Approximate values from a learned model for known or invented materials (not first-principles results).

TlAsF4 (C2)
functional: ML-r2SCAN meta-GGA
vibrational Helmholtz free energy at 50 K: 39.8 meV atom⁻¹

Sr2SeO (Pmmn)
functional: ML-r²SCAN+rVV10
vibrational Helmholtz free energy at 50 K: 31.9 meV atom⁻¹